Surrogate-model predictions

formula, symmetry, case, method, remark, result
ZnSe (zinc selenide), -, substitutional B impurity at the Zn site adjacent to a substitutional Si impurity at the Se site, surrogate HSE, shallow levels aren't counted, charge-state transition level (0/+) referenced to the VBM 0.68 eV
HfZrO4, "Pc, no. 7", "substitutional Ag on the Zr site paired with substitutional Sc on the Hf site (Ag_Zr–Sc_Hf), alloy in an ordered configuration", ML-predicted HSE, -, pair binding energy (positive = bound) for Ag_Zr× + Sc_Hf′ → (Ag_Zr–Sc_Hf)′ 0.54 eV
fluorite-type CoSi2, "Fm-3m, no. 225", diffusion of the Sr_Co-V_Co complex, ML-predicted r²SCAN, -, migration barrier 2.88 eV
α-Al2O3, R-3c, "C on Al's site next to interstitial vanadium (V, which isn't a vacancy)", ML-predicted HSE, -, pair binding energy (positive = bound) for neutral defects 5.22 eV
LaAlO3, R-3c, "Ag migration by the interstitial mechanism, rhombohedral, charge 0", surrogate r²SCAN, -, migration barrier 1.19 eV
sinoite (Si2N2O), -, Be interstitial paired with a Cl interstitial (Be_i–Cl_i), ML-predicted HSE, -, pair binding energy (positive = bound) for Be_i•• + Cl_i• → (Be_i–Cl_i)••• -0.94 eV
MgO, -, substitutional P on the O site paired with an O monovacancy (P_O–V_O), ML-HSE, -, pair binding energy (positive = bound) for P_O• + V_O•• → (P_O–V_O)••• 0.09 eV
monoclinic ZrO2, "P21/c, no. 14", substitutional C on the O site paired with a Cr interstitial (C_O–Cr_i), ML-predicted HSE, shallow levels aren't counted, charge-state transition level (6+/7+) referenced to the VBM 2.01 eV
cubic diamond (C), -, Co on a lattice site paired with a H interstitial (Co_C–H_i), estimated HSE, shallow levels aren't counted, charge-state transition level (0/+) referenced to the VBM 1.33 eV
Cu2O, Pn-3m, "Si migration by the interstitial mechanism, cuprite, charge 0", ML-predicted r²SCAN, -, migration barrier 0.67 eV
4H-SiC, P63mc, Ti on Si's site next to interstitial Cl, ML-predicted HSE, -, pair binding energy (positive = bound) for EF at midgap 0.92 eV
BN, F-43m, La on B's site next to Zr on B's site, estimated HSE, shallow levels aren't counted, charge-state transition level (0/+) referenced to the VBM 4.51 eV
bulk 2H-WSe2, "P63/mmc, no. 194", "interstitial Ta diffusion, q = +3", ML-estimated r²SCAN, -, migration barrier 1.83 eV
Si, -, C on a lattice site paired with a Si self-interstitial (C_Si–Si_i), ML-HSE, -, pair binding energy (positive = bound) for C_Si× + Si_i× → (C_Si–Si_i)× 1.39 eV
GaN, -, substitutional Cl on the N site paired with substitutional Hf on the Ga site (Cl_N–Hf_Ga), ML-predicted HSE, -, pair binding energy (positive = bound) for EF at the VBM -1.14 eV
GaAs, -, substitutional K on the Ga site paired with substitutional Mg on the Ga site (K_Ga–Mg_Ga), estimated HSE, -, pair binding energy (positive = bound) for neutral defects 0.44 eV
AlN, -, substitutional Ca on the Al site paired with substitutional Cl on the N site (Ca_Al–Cl_N), ML-estimated HSE, shallow levels aren't counted, charge-state transition level (0/+) referenced to the VBM 5.27 eV
β-Si3N4, P63/m, B on Si's site next to interstitial Be, ML-estimated HSE, -, pair binding energy (positive = bound) for B_Si′ + Be_i× → (B_Si–Be_i)′ 0.65 eV
AlAs, -, substitutional Sr on the Al site paired with a Mn interstitial (Sr_Al–Mn_i), ML-estimated HSE, -, pair binding energy (positive = bound) for Sr_Al′ + Mn_i× → (Sr_Al–Mn_i)′ 0.25 eV
HfSiO4, I41/amd, Cd on Hf's site next to P on O's site, ML-estimated HSE, -, pair binding energy (positive = bound) for Cd_Hf× + P_O••••• → (Cd_Hf–P_O)••••• 3.6 eV
monoclinic HfO2, P21/c, Ta on Hf's site next to W on Hf's site, ML-predicted HSE, -, pair binding energy (positive = bound) for Ta_Hf′ + W_Hf′ + e⁻ → (Ta_Hf–W_Hf)′′′ 0.18 eV
ZnO, -, substitutional As on the O site paired with substitutional As on the Zn site (As_O–As_Zn), estimated HSE, shallow levels aren't counted, charge-state transition level (2+/3+) referenced to the VBM 0.16 eV
C-type Y2O3, -, substitutional La on the Y site paired with substitutional Zr on the Y site (La_Y–Zr_Y), estimated HSE, -, pair binding energy (positive = bound) for neutral defects 0.16 eV
ZrSiO4, "I41/amd, no. 141", Si-on-O antisite defect paired with substitutional Ta on the Si site (Si_O–Ta_Si), ML-estimated HSE, -, pair binding energy (positive = bound) for Si_O•••• + Ta_Si• → (Si_O–Ta_Si)••••• -0.17 eV
2H-MoS2, -, substitutional Ga on the Mo site paired with a Cr interstitial (Ga_Mo–Cr_i), ML-estimated HSE, -, pair binding energy (positive = bound) for EF at the CBM 1.96 eV
A-La2O3, -, substitutional F on the O site paired with a vanadium interstitial, ML-predicted HSE, -, pair binding energy (positive = bound) for F_O• + vanadium_i′ → (F_O–vanadium_i)× 0.36 eV
rhombohedral LiTaO3, "R3c, no. 161", "interstitial Mn diffusion, q = +3", ML-estimated HSE, -, migration barrier 1.86 eV
rocksalt ZrN, "Fm-3m, no. 225", diffusion of the Re_Zr-V_Zr complex, estimated r²SCAN, -, migration barrier 4.06 eV
β-Ga2O3, -, substitutional La on the Ga site paired with substitutional Na on the Ga site (La_Ga–Na_Ga), ML-HSE, shallow levels aren't counted, charge-state transition level (0/+) under the CBM 3.47 eV
α-quartz GeO2, "P3121, no. 152", substitutional N on the O site paired with substitutional Zn on the Ge site (N_O–Zn_Ge), ML-HSE, -, pair binding energy (positive = bound) for N_O•• + Zn_Ge• → (N_O–Zn_Ge)••• 3.58 eV
Y3Al5O12, Ia-3d, "Mo migration by the interstitial mechanism, garnet, charge +2", surrogate r²SCAN, -, migration barrier 1.23 eV
ZnTe, -, substitutional N on the Te site paired with a F interstitial (N_Te–F_i), surrogate HSE, shallow levels aren't counted, charge-state transition level (2-/0) referenced to the VBM 0.78 eV